Estimates, from a fitted model

For each compound: ML-estimated lattice constant c [angstroms]; ML-estimated Debye temperature [kelvins]; ML-estimated elastic modulus [gigapascals]; ML-estimated linear thermal expansion coefficient [10⁻⁶/K]
CVO2NF2 (#82) = 8.5, 320, 39.4, 20.6
HfCd0.94Mg0.06 (#129) = 13.1, 230, 110, 12.6
HgS12Sb3Ta2 (R-3c) = 16.3, 210, 44.2, 14.6
Er2Tl (#194) = 6.5, 180, 73, 14.4
KMnCS3F (#187) = 8.5, 250, 31.6, 20.8
Ca2Zn2Ni5 (#166) = 14.5, 340, 120, 15.7
Hf0.2Ti0.8 (#194) = 4.98, 300, 115, 7.8
SmCu3H6Cl3O6 (#164) = 6.3, 330, 59, 13.0
DyMo2Ga2C (#123) = 7.9, 340, 199, 8.6
CrSi3 (#139) = 7.8, 770, 319, 10.9
EuNa0.9025K0.0475SeF (P4/nmm) = 11.9, 250, 63, 21.7
Mg2SnB2Rh5 (#127) = 3.33, 400, 219, 10.5
Lu12Fe3.59Pb1.41 (#139) = 6.7, 190, 86, 11.9
TeAl2 (#194) = 8.7, 260, 55, 13.3
SrAsH4NO4 (#173) = 8.2, 340, 45.7, 20.3
CsLi2B3H12 (#180) = 7.6, 310, 19.3, 35.5
PbNa8O6 (P31m) = 7.4, 400, 78, 24.4
LuTiRh4 (#191) = 4.91, 320, 211, 9.2
Tb26Te8In9 (#127) = 7.1, 210, 86, 12.2
Dy3Al3Ge2Ni (#189) = 4.09, 350, 146, 12.7
TbAs2Os2 (#139) = 10.4, 260, 168, 11.6
YSeSn (#189) = 8.8, 250, 89, 14.0
K2Ba(CO3)2 (#166) = 17.4, 280, 39.0, 25.5
Na5MgSRh2 (P4/mmm) = 9.4, 240, 33.6, 29.1
SrSc2Ge2 (#139) = 11.7, 340, 103, 13.6
Rb2Sn(AsO3)2 (P-3) = 8.5, 280, 58, 23.0
SrMg3GeN4 (#88) = 9.0, 540, 166, 9.8
Hg0.9Cu0.1Se (#186) = 9.7, 150, 39.5, 8.8
Cu2Mo2Cl2O5 (P-4) = 7.9, 250, 46.1, 15.1
SmRh2P2 (#139) = 9.6, 360, 208, 11.7
Sr0.97Zn0.03Ni2Sb2 (#139) = 11.1, 230, 70, 17.8
Ba2CoTi2O7 (P-421m) = 5.2, 390, 113, 9.6